## Sr4LaGeBi3Te8 (P21/m), (10-2) surface, from the bulk band edges
ML-r2SCAN+rVV10 results
valence band maximum below the vacuum level: 4.5 eV

## glassy Te₇₄S₂₆
ML-DFT-r2SCAN results
remark: a learned potential made the glass
DC dielectric constant: 32

## MoO₆Sr₂V (Cmmm)
ML-DFT-HSE06 results
ε∞: 8

## Sr3Ca42La9Mg6Zn16 (P4/mmm)
ML-DFT-r2SCAN results
elastic shear modulus: 16 GPa

## O₈TiTl₄Y₂ (P1)
ML-r2SCANh results
static relative permittivity: 26

## glassy 61.7SiO₂·24SnO₂·9.7P₂O₅·4.6Ga₂O₃
ML-r2SCAN+rVV10 results
remark: a learned potential made the glass
density ρ: 3.2 g cm⁻³

## In₃Ge on an amorphous Al₂O₃ substrate
ML-DFT-r2SCAN results
remark: a learned potential made the glass; this method failed a lab check
effective work function (EWF): 4.0 eV

## Bi(0001)/Li-terminated γ-LiAlO2-type LiAlO₂(101) interface
ML-r2SCAN+rVV10 with HSE06 band edges results
Schottky barrier to the conduction band: 3.4 eV

## AsMo₃ (Pm-3n), V(Mo)⁰ center, Mo-rich chemical potentials
ML-DFT-r2SCAN results
energy of formation: 0.9 eV

## AgGa₁₅O₄₈Y₁₆ (P-1), temperature: 300
ML-DFT-r2SCAN results
mean κ_lat at 300 K with no phonon–isotope scattering (r2SCAN phonon BTE): 4 W m-1 K-1

## YZn12 on 6H-SiC(000-1)
ML-r2SCAN with HSE06 band edges results
remark: this method failed a lab check
Schottky barrier to the conduction band: 2.4 eV

## F₆NiPd (R-3), paired Ni-on-Pd and Pd-on-Ni antisites, charge: 0
ML-r2SCAN+U results
energy cost of swapping two nearby atoms: 2.1 eV